Surrogate-model predictions for known or invented materials (not simulated directly)

CuY3O5 [P31m]
functional: ML-DFT (r2SCAN)
electronic part of the relative permittivity at the r²SCAN level: 4.3

Ti2ZnN3 [R3m], (01-18) slab
functional: ML-DFT (r2SCAN)
surface energy per unit area: 1.3 J m⁻²

B0.9Nb0.1O1.6/Si heterojunction
functional: ML-r2SCAN with hybrid band edges
remark: a learned potential made the glass; this method failed a lab check
conduction band offset (CBO, B0.9Nb0.1O1.6 relative to Si): 2.0 eV

Mg2Sn(111) with a BaTe(100) overlayer
functional: ML-r2SCAN+rVV10
remark: this method failed a lab check
separation work: 0.6 J m⁻²